{"formula": "orthorhombic Ca2 Si1 Sr1", "sg": "Amm2", "xc": "ML-r2SCAN", "reflectance at a wavelength of 633 nm [%]": 47.0}
{"formula": "tetragonal Ni9 Si2 Zr1", "sg": "P4/mmm", "xc": "ML-r2SCAN", "reflectance at a wavelength of 633 nm [%]": 65.6}
{"formula": "tetragonal ordered ZrW0.5Mo0.5C2", "sg": "P4/mmm", "xc": "ML-r2SCAN", "reflectance at a wavelength of 633 nm [%]": 54.3}
{"formula": "tetragonal La4 O4 S4 Ti3", "sg": "I-42m", "xc": "ML-r2SCAN", "reflectance at a wavelength of 633 nm [%]": 26.6}